# Learned estimates of DFT results for possibly hypothetical materials (not simulated directly)

MgZr4B3N2 (R3m, #160) was studied in ML-DFT (r2SCAN), where its plasma energy ħω_p (r2SCAN) equals 3.3 eV.
Within ML-DFT (r2SCAN), LaTlS2 (P6_3/mmc, #194) is found to have an optical permittivity ε_opt of 6.4.